Learned estimates of DFT results.

With ML-r2SCAN, we obtain for Pt13Si2 (P-1) a minimum plasma energy ħω_p of 3.82 eV.

With ML-r2SCAN, we obtain for Pd6ZnAl (P4/mmm) a minimum plasma energy ħω_p of 5.48 eV.

Calculations on Nd2TiIr4Ge3 (P-4m2) with ML-r2SCAN yield a minimum plasma energy ħω_p of 1.98 eV.

Calculations on CoPt2Ga4 (R-3m) with ML-r2SCAN yield a minimum plasma energy ħω_p of 3.15 eV.

Calculations on orthorhombic Al<sub>3</sub>Sn<sub>4</sub>Y<sub>2</sub> (Cmce) with ML-r2SCAN yield a minimum plasma energy ħω_p of 2.40 eV.

Calculations on rhombohedral Al<sub>5</sub>AsLa (R-3) with ML-r2SCAN yield a minimum plasma energy ħω_p of 3.75 eV.

Calculations on orthorhombic Ca<sub>3</sub>InPd<sub>3</sub> (Cmcm) with ML-r2SCAN yield a minimum plasma energy ħω_p of 2.87 eV.

Calculations on orthorhombic C<sub>2</sub>MgSc<sub>4</sub> (Cmcm) with ML-r2SCAN yield a minimum plasma energy ħω_p of 1.18 eV.

Calculations on monoclinic La<sub>6</sub>NiSb<sub>2</sub>Sn<sub>5</sub>Y (C2/m) with ML-r2SCAN+rVV10 yield a minimum plasma energy ħω_p of 1.36 eV.

Calculations on orthorhombic C<sub>2</sub>SiTi<sub>4</sub> (Cmcm) with ML-r2SCAN yield a minimum plasma energy ħω_p of 2.52 eV.

Calculations on orthorhombic LuTi<sub>2</sub> (Imma) with ML-r2SCAN yield a minimum plasma energy ħω_p of 1.69 eV.

Calculations on tetragonal Ca<sub>3</sub>InZn<sub>2</sub> (P4/mmm) with ML-r2SCAN yield a minimum plasma energy ħω_p of 5.31 eV.

With ML-r2SCAN, we obtain for tetragonal GaPr<sub>6</sub>Y (P4/mmm) a minimum plasma energy ħω_p of 2.34 eV.

Calculations on monoclinic IrPtSr<sub>4</sub> (C2/c) with ML-r2SCAN+rVV10 yield a minimum plasma energy ħω_p of 1.89 eV.

With ML-r2SCAN, we obtain for orthorhombic Au<sub>2</sub>Pd<sub>8</sub>Se (Imm2) a minimum plasma energy ħω_p of 2.84 eV.

Calculations on hexagonal FeLaP (P-62m) with ML-r2SCAN yield a minimum plasma energy ħω_p of 1.12 eV.